Estimates, from a fitted model

# ML-estimated highest zone-centre phonon frequency [cm⁻¹]; ML-estimated bulk modulus B [gigapascals]; ML-estimated Debye temperature θ_D [K]; ML-estimated thermal conductivity k [W/(m K)]
Nd4Sb2O9, 667 80 310 1.75
PTiC$_2$ (No. 123), 835 190 790 38.3
Li$_3$CoO$_3$, 713 80 550 3.73
Ce2CuNiO6, 622 160 400 3.24
TiN$_2$ (titanium dinitride), 872 310 900 31.1
AgNiVO$_4$, 871 100 380 1.88
RbC$_2$N$_{0.75}$O$_{1.25}$, 2271 15 200 1.35
TiFeSbPbO$_6$, 736 130 400 1.98
LiMgY, 317 34 290 25.4
Rb$_2$DyCl$_5$, 271 16 170 0.86
SrAlSnH (No. 156), 1154 40 300 3.83
MnCdSe2, 215 51 190 2.87
Sr4SnC2O10, 1488 80 400 1.35
ZrF2, 472 80 380 7.0
F$_2$Ga$_2$S$_4$Ti, 562 36 310 2.04
SmMnN$_3$, 853 150 450 5.5